Estimates, from a fitted model

For each compound: ML-estimated fundamental gap [eV]; ML-estimated bulk modulus [gigapascals]; ML-estimated Debye temperature [kelvins]; ML-estimated isotropic shear modulus [gigapascals]
LiCoO3 0.88 85 520 51
LaMg3P3 1.12 59 400 39.1
Na2CdSn2S6 2.61 23.7 200 10.9
AgAlTe0.05Se1.95 2.58 57 210 17.5
RbSb(AsO3)2 3.58 27.1 240 16.1
Zr0.9Ti0.1S2 1.52 39.0 280 25.2
PtO1.4S0.6 1.74 80 250 37.3
K0.04Rb0.96LuSe2 3.22 41.3 210 25.3
ZnGaBiS4 1.95 37.9 250 22.8
Sn0.8Ge0.2S2 2.69 20.5 210 13.1
In0.204Ga0.796Sb0.82As0.18 0.55 58 260 31.2
Al3AsO3 2.76 114 550 63
Tm(CuS)3 1.62 80 290 35.1
LiH4C3N3O4 5.17 23.6 390 13.6
RbEr2S7Au 1.85 39.0 210 20.1
Cu6Si6H12Se24 2.39 32.9 220 15.0
Ge0.7Sn0.3Sb6Te10 0.36 34.5 170 18.1
Ga2Hg2S2Se3 1.89 40.3 180 18.9
ScAgOsPbSe5 0.67 60 180 21.9
Ga5SnSb3Te (No. 1) 0.61 55 250 29.3
K0.08Cs0.92Na2HoP2O8 6.85 59 390 33.6
K2Hg3(GeO4)2 2.97 56 220 20.1
CGe 2.58 198 740 164
Ba5In3.95Ga0.05Te4S7 2.15 36.7 180 16.5
Al0.1Bi1.9Se3 0.60 40.3 170 17.6
In0.98Ga0.02As 0.42 58 240 28.8
Na1.9Cs0.1Te 2.46 19.9 200 10.6
Zn0.9899Cd0.01O (No. 186) 3.18 140 420 43.8
WSe2Cl2 1.76 20.2 150 10.1
CsSnI1.9Br1.1 1.44 15.2 120 7.6
Ca2CrOsPb4O12 1.22 70 260 31.8
LiZnAs0.54V0.46O4 3.38 75 430 34.6